Formula  Space group  Case  Functional  Remark  Result
Sn2ZrO4  Pbam  Si on Sn's site, in the growth that favours it most  ML-r2SCAN with HSE06 band edges  further charges may be stable  defect formation energy E^f for a mid-gap Fermi level 2.6 eV
CaMoSiO5  C2/c, No. 15  -  ML-r2SCAN+U  -  bulk modulus K 132 GPa
CuFeSc2O6  C2/m, No. 12  -  ML-r2SCAN+U  without LO-TO splitting  highest Γ-point phonon frequency 648 cm-1
ordered Ba0.5Ca0.5Se  P-3m1, No. 164  -  ML-r2SCAN+rVV10  -  bulk modulus K 46 GPa
Ca2Y2TmScSe8  Cm, No. 8  -  ML-r2SCAN+rVV10  -  effective hole mass 0.7 m0
F-43m AlAs(100) with a P-3m1 Sb2Te(0001) overlayer  -  -  ML-r2SCAN+rVV10 with HSE06 band edges  this method failed a lab check  electron Schottky barrier 1.2 eV
glassy Ga0.26Ge0.05As0.69  -  -  ML-r2SCAN+rVV10  a learned potential made the glass  mass density 5.1 g cm⁻³
Sr3CO6  R-3, No. 148  V_Sr migration, ion charge: 2, path: the easiest  ML-HSE06 on a learned potential's paths  -  migration energy barrier 1.0 eV
ZnPtTeO6  P-31c, No. 163  -  ML-r2SCAN+rVV10  -  electron effective mass m* 0.5 m0
glassy silicon lanthanum yttrium oxynitride (La/(Si+La+Y) = 0.32, Y/(Si+La+Y) = 0.11, N/(N+O) = 0.62)  -  -  ML-r2SCAN with HSE06's shift  a learned potential made the glass; this method failed a lab check  predicted Tauc gap energy E_T 3.9 eV
Ibam Ba2ZnAs2(010) with a P6422 TaSi2(10-11) overlayer  -  -  ML-r2SCAN+rVV10 with HSE06 band edges  this method failed a lab check  electron Schottky barrier 0.3 eV
LiGa2SbSe2  I-4m2, No. 119  (103) surface plane  ML-r2SCAN+rVV10  -  ionization potential 5.2 eV
glassy Al0.54Zr0.37Mg0.09O1.64  -  -  ML-DFT-r2SCAN  a learned potential made the glass  static relative permittivity ε_r 14
Al0.5625Ga0.4375Sb/In0.8125Al0.1875As on In0.3125Ga0.6875As(110)  -  -  ML-HSE06+SOC  this method failed a lab check  VBM of the first layer relative to the second layer 0.7 eV
ordered Ba0.75Sr0.25Co2Si0.5Ge1.5  Pmm2, No. 25  interchange of one Co atom and one Si atom, charge: 0  ML-DFT-r2SCAN  -  formation energy of a pair of neighbouring anti-site defects 1.8 eV
HgCaO  P31m, No. 157  -  ML-r2SCAN+rVV10  -  formation energy -2.0 eV atom⁻¹
Lu2Mn2O7  Fd-3m, No. 227  V_O migration, ion charge: -2, path: the easiest  ML-r2SCAN+U on a learned potential's paths  -  migration energy barrier 0.9 eV
GaAs/Al0.5Ga0.5As0.375Sb0.625 interface, coherently strained to (001)-oriented GaAs  -  -  ML-HSE06+SOC  this method failed a lab check  VBM of the first layer relative to the second layer -0.6 eV
TiGa2  Cmcm, No. 63  -  ML-DFT-r2SCAN  -  formation energy -0.5 eV atom⁻¹
AlAs/In0.25Al0.6875Ga0.0625As interface, coherently strained to (001)-oriented InP  -  -  ML-HSE06+SOC  this method failed a lab check  VBM of the first layer relative to the second layer -0.1 eV
C5H4CuO4  P41212, No. 92  -  ML-DFT-r2SCAN  -  predicted bandgap energy 1.8 eV
Rh3Os on amorphous Al2O3  -  -  ML-DFT-r2SCAN  a learned potential made the glass; this method failed a lab check  effective work function of the metal on the dielectric 4.8 eV
glassy scandium lutetium oxynitride (Lu/(Sc+Lu) = 0.34, N/(N+O) = 0.05)  -  -  ML-r2SCAN with HSE06's shift  a learned potential made the glass; this method failed a lab check  predicted Tauc gap energy E_T 4.4 eV
LuW2C3  P63/mmc, No. 194  -  ML-DFT-r2SCAN  -  plasma frequency ω_p 3.5 eV
TiNi contact on Si(111)  -  -  ML-DFT-r2SCAN  -  interfacial energy -0.4 J/m^2
Pd(001) on CaO(001) (rock salt structure)  -  -  ML-r2SCAN+rVV10 with HSE06 band edges  -  electron Schottky barrier 3.1 eV
La5B2Zn6  C2/m, No. 12  -  ML-DFT-r2SCAN  -  bulk resistivity at room temperature 160 micro-ohm cm
P-3m1 Ta2C(01-11)/I-42d MgSiAs2(101)  -  -  ML-r2SCAN+rVV10  this method failed a lab check  work of interfacial separation 2.1 J/m^2
NaGd3Cu4O8  R-3m  (11-20) surface, from the bulk band edges  ML-DFT-r2SCAN  -  ionization potential 4.0 eV
Cmc21 Ca3Ti2O7(100) on F-43m ZnS(100), fit 2  -  -  ML-r2SCAN+rVV10  this method failed a lab check  work of interfacial separation 1.1 J/m^2
CaAg2WS4  P-1, No. 2  (001) surface plane  ML-DFT-r2SCAN  -  surface formation energy 0.3 J/m^2
Fm-3m BaS(100)/Pca21 ZrO2(100)  -  -  ML-r2SCAN+rVV10  this method failed a lab check  work of interfacial separation 0.8 J/m^2